Estimates for ideal, clean interfaces

ML-predicted r2SCAN+rVV10 run on cubic Li(110)/cubic HfN(100) finished: work of separation per unit area = 1.4 J m-2
ML-predicted r2SCAN+rVV10 run on cubic TiW(111) [bcc (111)]/cubic Cr3Si(100) finished: work of separation per unit area = 4.6 J m-2
ML-predicted r2SCAN+rVV10 run on rhombohedral Ti5Al2C3(0001)/rhombohedral CuRhO2(11-20) (remark: this method failed a lab check: work of separation) finished: work of separation per unit area = 5 J m-2
ML-predicted r2SCAN+rVV10 run on cubic RbF(100)/orthorhombic MgTi2O5(110) finished: work of separation per unit area = 0.6 J m-2